Estimates, from a fitted model

# ML-estimated bandgap [electron-volts]; ML-estimated temperature of fusion [kelvin]; ML-estimated thermal expansion coefficient [10⁻⁶/K]
Cs2ZrCuSe4, 1.9, 1206, 23.1
Ca0.8Sr1.2ZnWO6 (I4/m), 3.6, 1870, 11.3
AsCa2LaO6, 4.7, 1982, 10.0
CsErSnS4, 2.6, 1303, 15.2
Lu0.68Tb0.32VO4, 3.6, 1999, 4.5
K4RbC3N3O4, 4.8, 790, 29.3
BiI2.82F0.18, 1.7, 647, 28.9
BiOBr0.4I0.6, 1.8, 922, 21.1
Mn0.97Cu0.03Br2, 4.6, 895, 23.0
K2In3AgS6, 2.3, 1089, 17.2
Al4O19Pd2Sr11, 2.4, 1950, 10.5
CaBa(NH)4·H2N, 3.3, 678, 20.6
H6C7N2ClOF, 3.0, 458, 28.7
Ba2MoO5, 3.5, 1698, 13.6
Hg0.99Al0.01P0.01S0.99, 1.6, 880, 16.3
Cs4Sn(MnI4)3 (Pnma), 2.4, 807, 31.0
Ni0.53Ba0.47O, 1.8, 1852, 13.0
YbSb3Cl18, 2.7, 406, 28.8
Ba2Sr0.08Nd0.92NbO6 (C2/m), 3.9, 2447, 8.0
Bi0.96Fe0.04KS2, 1.1, 1060, 20.3
In2Te2.75S0.25, 1.1, 966, 11.7
Sb0.6P0.4, 0.8, 866, 11.4
Rb3Ta2GeS11, 2.2, 1033, 26.6
RbSm0.7Gd1.3CuS4, 2.0, 1530, 14.7